Surrogate-model predictions

1. Pm-3m MgPd(100) on Cmcm NiB(111): ML-predicted r2SCAN+rVV10 W_sep 3.2 J m⁻²
2. platinum(111) in contact with bixbyite-structured indium oxide (110): ML-predicted r2SCAN+rVV10 (remark: this method failed a lab check: a work of adhesion's change between two substrates) W_sep 1.62 J m⁻²